These calculated values have been blurred a little, so none is exact.

The approximate r²SCAN+rVV10 functional places the W_sep for W(110) (Im-3m) deposited on Ca2Nb2O7(110) (Fd-3m) (remark: this method failed a lab check: work of separation) at 0.9 J m⁻².
This section concerns I4/mmm Pt2Si(100) on 6H SiC(10-10) (remark: this method failed a lab check: work of separation), whose W_sep in approximate r²SCAN+rVV10 is about 3.05 J m⁻².
[approximate r²SCAN+rVV10] The W_sep for P6/mmm YSi2(10-10) on Fm-3m Co2FeSi(100) is about 6.12 J m⁻².
Going by approximate r²SCAN+rVV10, the W_sep for Fm-3m Co(100) on P42/mnm MgF2(100) (remark: this method failed a lab check: work of separation) should be 0.37 J m⁻².
The work of separation W_sep that approximate r²SCAN+rVV10 assigns to bilayer PdPS (remark: this method failed a lab check: work of separation) is about 0.24 J m⁻².
The approximate r²SCAN+rVV10 number for the W_sep of P63/mcm Hf5Si3(10-10) on P63mc GaN(11-20) (remark: this method failed a lab check: work of separation) is 3.12 J m⁻².
The W_sep obtained with approximate r²SCAN+rVV10 for rock salt-structured VN(001) covered by Na(110) is about 0.55 J m⁻².
Q: What is the approximate r²SCAN+rVV10 W_sep for Fe3O4(100) (Fd-3m) deposited on MnAl(001) (P4/mmm)? A: 1.64 J m⁻².
Estimated W_sep for LiZn(111) (Fd-3m) deposited on ZrO2(100) (Pca2_1) (remark: this method failed a lab check: work of separation) (approximate r²SCAN+rVV10): about 1.16 J m⁻².
[approximate r²SCAN+rVV10] The W_sep for zircon-structured HfSiO4(100) covered by Ag(001) (remark: this method failed a lab check: a work of adhesion's change between two substrates) is 0.53 J m⁻².
Approximate r²SCAN+rVV10 | PrPt2(110) (Fd-3m) deposited on Ru5Si3(010) (Pbam) | W_sep | 4.51 J m⁻²
